The ML-estimated highest phonon frequency of Al4Cr3GdO12 (room temperature) is 828 cm⁻¹.
Nominal ML-estimated band gap of ZnS0.95Se0.05 [P63mc]: 3.66 eV
The ML-estimated bulk modulus B of P63/mmc CrSb0.75N0.25 has a value of 99 GPa.
% LiHgPS4 (space group P-421m): ML-estimated volume per atom = 22 Å³
As discussed, the ML-estimated band gap of Ce0.97La0.03O2 is 3.0 eV.
// Ba2InNbW0.002Mo0.018O6.06: ML-estimated static dielectric constant is 31
Typical value at room temperature, ML-estimated Debye temperature of Mn4Co2O: 390 K
ML-estimated melting point of KEu at 300 K: 748 K